tetragonal Cl3IIn4O4 in #99; ML-r2SCAN+rVV10 shifted to the HSE06 gap; index of refraction along c at a wavelength of 589 nm 2.09